CaF₂ (calcium fluoride) [Fm3̄m], point defect Arᵢ, at the chemical potential limit most favorable to the defect by ML-r2SCAN with HSE06 band edges (remark: further charges may be stable) → formation energy with the Fermi level at midgap 4.88 eV
Th₂Se₅ [Pbcn], point defect Ni_Th by an ML model of the study of a defect (r2SCAN, against HSE06's band edges) (remark: further charges may be stable) → E_form (mid-gap Fermi level, growth conditions favoring the defect) 1.68 eV
BiInO₃ (bismuth indate) [Pnma], point defect Va_Bi, at the chemical potential limit most favorable to the defect by ML-r2SCAN with HSE06 band edges (remark: further charges may be stable) → formation energy with the Fermi level at midgap 0.73 eV
AgGaSe₂ (AGSe) [I4̄2d], point defect Sb_Ga, at the chemical potential limit most favorable to the defect by ML-r2SCAN with HSE06 band edges (remark: further charges may be stable) → formation energy with the Fermi level at midgap 1.04 eV
Nb₃TiO₆ [R3̄], point defect Cl_O, at the chemical potential limit most favorable to the defect by ML-r2SCAN with HSE06 band edges (remark: further charges may be stable) → formation energy with the Fermi level at midgap 1.49 eV
MgCu₂SiSe₂S₂ [Fmm2], point defect Li_Mg, at the chemical potential limit most favorable to the defect by ML-r2SCAN with HSE06 band edges (remark: further charges may be stable) → formation energy with the Fermi level at midgap -0.38 eV
Ga7AlAs8 [F-43m], As vacancy, in the growth that favours it most by ML-r2SCAN with HSE06 band edges (remark: further charges may be stable) → formation energy with the Fermi level at midgap 2.77 eV
BeGeAsP [I2₁2₁2₁], point defect P_As, at the chemical potential limit most favorable to the defect by ML-r2SCAN with HSE06 band edges (remark: further charges may be stable) → formation energy with the Fermi level at midgap 0.00 eV
VMg₇H₆S₃O₂₁ [P1], point defect Va_H, at the chemical potential limit most favorable to the defect by ML-r2SCAN with HSE06 band edges (remark: further charges may be stable) → formation energy with the Fermi level at midgap 0.45 eV
P₂S₇ [P2₁/c], point defect Ge_S, at the chemical potential limit most favorable to the defect by ML-r2SCAN+rVV10 with HSE06 band edges (remark: further charges may be stable) → formation energy with the Fermi level at midgap 1.85 eV
Ga₂Hg₂TeS₃ [C2], point defect Va_Te, at the chemical potential limit most favorable to the defect by ML-r2SCAN with HSE06 band edges (remark: further charges may be stable) → formation energy with the Fermi level at midgap 1.09 eV
ZnP₂O₄ [P2₁/c], point defect Znᵢ, at the chemical potential limit most favorable to the defect by ML-r2SCAN+rVV10 with HSE06 band edges (remark: further charges may be stable) → formation energy with the Fermi level at midgap 3.02 eV
ZnV₂O₆ (zinc metavanadate) [C2/m], point defect Va_O, at the chemical potential limit most favorable to the defect by ML-r2SCAN with HSE06 band edges (remark: further charges may be stable) → formation energy with the Fermi level at midgap 0.20 eV
MgAs₂ [I4₁22], point defect Si_As, at the chemical potential limit most favorable to the defect by ML-r2SCAN with HSE06 band edges (remark: further charges may be stable) → formation energy with the Fermi level at midgap 1.84 eV
MgCa₂As₂ [Cmc2₁], point defect Hᵢ, at the chemical potential limit most favorable to the defect by ML-r2SCAN+rVV10 with HSE06 band edges (remark: further charges may be stable) → formation energy with the Fermi level at midgap 1.37 eV
Ga₃Na₃Sb₄ [I4̄3d], point defect Ga_Sb, at the chemical potential limit most favorable to the defect by ML-r2SCAN+rVV10 with HSE06 band edges (remark: further charges may be stable) → formation energy with the Fermi level at midgap 1.06 eV